Machine-learning estimates, not calculations

Compound, Space group, System, Method, Result
WC-type TaN, -, Hf_Ta-V_Ta pair, estimated r2SCAN, migration barrier 4.09 eV
zinc-blende ZnTe, -, interstitially diffusing Mn carrying total charge +1, ML-predicted r2SCAN, migration barrier 0.49 eV
WSe2, P63/mmc, "interstitially diffusing B with charge +1, bulk 2H", ML-predicted r2SCAN, diffusion barrier 1.07 eV
CaF2, Fm-3m, "Ga_int^-1, fluorite-type", estimated r2SCAN, migration barrier 0.77 eV